Task: estimate the ML-r2SCAN+rVV10 with HSE06 band edges result for a tetragonal Ag2BaGeS4(001)/cubic BaS(100) heterostructure.
Answer: valence band discontinuity ΔEv (positive if higher in Ag2BaGeS4) 0.65 eV

Task: estimate the ML-r2SCAN+rVV10 with HSE06 band edges result for a rhombohedral CaSnF6(11-20)/mullite-type Bi2Al4O9(010) heterostructure.
Answer: valence band discontinuity ΔEv (positive if higher in CaSnF6) -4.14 eV

Task: estimate the ML-r2SCAN+rVV10 with HSE06 band edges result for a hexagonal Na3Sb(10-10)/post-perovskite CaPtO3(001) heterostructure.
Answer: valence band discontinuity ΔEv (positive if higher in Na3Sb) 1.36 eV

Task: estimate the ML-r2SCAN+rVV10 with HSE06 band edges result for an orthorhombic SiSe2(100)/rhombohedral ZrCl2(0001) heterostructure.
Answer: valence band discontinuity ΔEv (positive if higher in SiSe2) -1.72 eV

Task: estimate the ML-r2SCAN+rVV10 with HSE06 band edges result for Fm-3m LiCl(100) on Pm-3m RbCaF3(100).
Answer: valence band discontinuity ΔEv (positive if higher in LiCl) 2.15 eV

Task: estimate the ML-r2SCAN+rVV10 with HSE06 band edges result for a half-Heusler YPtSb(110)/orthorhombic BaB2Se6(001) heterostructure.
Answer: valence band discontinuity ΔEv (positive if higher in YPtSb) 1.76 eV

Q: What does ML-r2SCAN+rVV10 with HSE06 band edges give for R-3m KPrS2(10-14) on F-43m SiC(110) (remark: 4f levels left out)?
A: The valence band discontinuity ΔEv (positive if higher in KPrS2) is -0.58 eV.

Task: estimate the ML-r2SCAN+rVV10 with HSE06 band edges result for a tetragonal Dy2O2Te(101)/cubic BeSe(111)A heterostructure (remark: 4f levels left out).
Answer: valence band discontinuity ΔEv (positive if higher in Dy2O2Te) 0.34 eV

Q: What does ML-r2SCAN+rVV10 with HSE06 band edges give for a tetragonal Ba2ZrO4(001)/trigonal Mg3Sb2(0001) heterostructure, fit 3?
A: The valence band discontinuity ΔEv (positive if higher in Ba2ZrO4) is -3.52 eV.

Task: estimate the ML-r2SCAN+rVV10 with HSE06 band edges result for an orthorhombic CaTiO3(100)/rhombohedral RbDyO2(0001) heterostructure (remark: 4f levels left out).
Answer: valence band discontinuity ΔEv (positive if higher in CaTiO3) -3.05 eV

Q: What does ML-r2SCAN+rVV10 with HSE06 band edges give for a monoclinic As2Te3(001)/tetragonal BaCu2O2(001) heterostructure?
A: The valence band discontinuity ΔEv (positive if higher in As2Te3) is 0.53 eV.

Q: What does ML-r2SCAN+rVV10 with HSE06 band edges give for a cubic Ge(110)/cubic CaF2(110) heterostructure?
A: The valence band discontinuity ΔEv (positive if higher in Ge) is 6.14 eV.

Task: estimate the ML-r2SCAN+rVV10 with HSE06 band edges result for Pnma GeS(100) on I4/mmm Ca4P2O(101).
Answer: valence band discontinuity ΔEv (positive if higher in GeS) -0.19 eV

Task: estimate the ML-r2SCAN+rVV10 with HSE06 band edges result for an orthorhombic P2O5(100)/cubic Li2Te(110) heterostructure.
Answer: valence band discontinuity ΔEv (positive if higher in P2O5) -6.30 eV

Q: What does ML-r2SCAN+rVV10 with HSE06 band edges give for I4/mmm Ba4As2O(001) on I-42d CuInSe2(101)?
A: The valence band discontinuity ΔEv (positive if higher in Ba4As2O) is 0.50 eV.

Q: What does ML-r2SCAN+rVV10 with HSE06 band edges give for a 6H SiC(0001)B/orthorhombic MgTe2O5(010) heterostructure?
A: The valence band discontinuity ΔEv (positive if higher in SiC) is -0.22 eV.